Cu2ZnSiSe2S2 (#5), (001) slab, from the bulk band edges
functional: ML-r2SCAN meta-GGA
ionization potential: 5.04 eV

Ca6ZrSi4 (#215), (331) slab, from the bulk band edges
functional: ML-HSE06 hybrid DFT
ionization potential: 3.21 eV

InPtF6 (#2), (01-1) slab, from the bulk band edges
functional: ML-HSE06 hybrid DFT
ionization potential: 9.11 eV

Ba6Sc2Al4O15 (#5), (201) slab, from the bulk band edges
functional: ML-HSE06 hybrid DFT
ionization potential: 5.87 eV

LiIn4SiPS6 (#2), (110) slab, from the bulk band edges
functional: ML-r2SCAN+rVV10
ionization potential: 5.33 eV

Na3HfRuO6 (#167), (01-12) slab, from the bulk band edges
functional: ML-r2SCAN meta-GGA
ionization potential: 4.10 eV

CuAsF5 (#15), (010) slab, from the bulk band edges
functional: ML-r2SCAN+rVV10
ionization potential: 7.75 eV

K2NaInAs2 (#72), (101) slab, from the bulk band edges
functional: ML-HSE06 hybrid DFT
ionization potential: 3.55 eV

Ag2NiTi2S6 (C2/m), (100) surface, from the bulk band edges
functional: ML-r2SCAN meta-GGA
ionization potential: 5.61 eV

CuAl2O4 (#2), (10-3) slab, from the bulk band edges
functional: ML-HSE06 hybrid DFT
ionization potential: 7.36 eV

HgWO4 (C2/c), (110) surface, from the bulk band edges
functional: ML-r2SCAN meta-GGA
ionization potential: 7.35 eV

CrAsSe3 (#11), (001) slab, from the bulk band edges
functional: ML-HSE06 hybrid DFT
ionization potential: 5.39 eV

Li4CdSb2 (#166), (10-14) slab, from the bulk band edges
functional: ML-r2SCAN+rVV10
ionization potential: 3.80 eV

Ca4Ba2S7 (#64), (110) slab, from the bulk band edges
functional: ML-r2SCAN+U
ionization potential: 4.63 eV

GdOAt (#129), (001) slab, from the bulk band edges
functional: ML-HSE06 hybrid DFT
ionization potential: 6.58 eV

CaWO4 (#14), (11-1) slab, from the bulk band edges
functional: ML-HSE06 hybrid DFT
ionization potential: 8.23 eV

K7LiSi8 (#205), (100) slab, from the bulk band edges
functional: ML-r2SCAN meta-GGA
ionization potential: 2.73 eV

BaCu3NbO5 (#17), (021) slab, from the bulk band edges
functional: ML-r2SCAN meta-GGA
ionization potential: 4.31 eV

AuCuS2 (#62), (112) slab, from the bulk band edges
functional: ML-HSE06 hybrid DFT
ionization potential: 5.93 eV

Ca3MgH4Cl4O4 (P1), (010) surface, from the bulk band edges
functional: ML-HSE06 hybrid DFT
ionization potential: 7.77 eV

B(SO4)F (#2), (001) slab, from the bulk band edges
functional: ML-r2SCAN meta-GGA
ionization potential: 9.90 eV

CuSbS2 (#62), (010) slab, from the bulk band edges
functional: ML-r2SCAN+rVV10
ionization potential: 5.07 eV

TlAg3F6 (#14), (011) slab, from the bulk band edges
functional: ML-r2SCAN+rVV10
ionization potential: 6.71 eV

Rb7Ta7Sn3N18 (#5), (100) slab, from the bulk band edges
functional: ML-r2SCAN meta-GGA
ionization potential: 3.65 eV

Li4Ge (P213), (100) surface, from the bulk band edges
functional: ML-HSE06 hybrid DFT
ionization potential: 2.96 eV

Ba6YGa(BO3)6 (#148), (11-20) slab, from the bulk band edges
functional: ML-r2SCAN meta-GGA
ionization potential: 3.91 eV

Bi3Nb3TeO14 (R3), (0001) surface, from the bulk band edges
functional: ML-HSE06 hybrid DFT
ionization potential: 6.36 eV

MgBaS2 (#26), (110) slab, from the bulk band edges
functional: ML-HSE06 hybrid DFT
ionization potential: 5.29 eV

ZnHg2Cd2Te5 (I-4m2), (100) surface, from the bulk band edges
functional: ML-HSE06 hybrid DFT
ionization potential: 5.40 eV

Ba2MnTeO6 (#225), (110) slab, from the bulk band edges
functional: ML-r2SCAN+U
ionization potential: 5.29 eV

Sr2Ge (Pnma), (001) surface, from the bulk band edges
functional: ML-HSE06 hybrid DFT
ionization potential: 2.52 eV

BaCa2(AsO4)2 (#148), (0001) slab, from the bulk band edges
functional: ML-HSE06 hybrid DFT
ionization potential: 6.23 eV